Estimated by a model fitted to DFT

At the ML-estimated r²SCAN+rVV10 level, NdGaO₃(110) on top of CuGaS₂(103) shows an interfacial work of separation of 1.1 J m-2.
At the ML-estimated r²SCAN+rVV10 level, Zr₅Te₄(100) on top of Al(110) shows an interfacial work of separation of 0.7 J m-2.
At the ML-estimated r²SCAN+rVV10 level, LiTl(110) on top of YSe(100) shows an interfacial work of separation of 0.7 J m-2.
At the ML-estimated r²SCAN+rVV10 level, PaN(100) on top of LiTa₃O₈(010) (remark: this method failed a lab check: work of separation) shows an interfacial work of separation of 2.7 J m-2.